Surrogate-model predictions

Within surrogate HSE06, Sr on Hf's site next to interstitial Co in HfO2 (Pca21) (remark: shallow levels aren't counted) is found to have a transition level below conduction band (-2/-3) of 0.77 eV.

Within estimated HSE06, Ag on C's site next to vanadium (V, which isn't a vacancy) on Si's site in 4H-SiC (P63mc) is found to have a binding energy (positive if they attract) (Ag_C(+1) + vanadium_Si(+1) → Ag_C–vanadium_Si(+2)) of 1.09 eV.

Within surrogate r2SCAN, interstitial Fe (Fe(i)) diffusion in corundum Al2O3 (net charge 0) is found to have a migration barrier of 2.04 eV.

An Al-for-Ga substitution neighboring the Cr interstitial in hexagonal GaN was studied in surrogate HSE06 (remark: shallow levels aren't counted), where its transition level below conduction band (+2/+1) equals 1.52 eV.

An Al antisite on the N site neighboring a Fe-for-Al substitution in wurtzite AlN (No. 186) was studied in ML-estimated HSE06 (remark: shallow levels aren't counted), where its transition level above valence band (-2/-3) equals 5.46 eV.

A Cl-for-O substitution neighboring the Li interstitial in monoclinic O2Zr was studied in ML-predicted HSE06 (remark: shallow levels aren't counted), where its transition level above valence band (+1/0) equals 4.82 eV.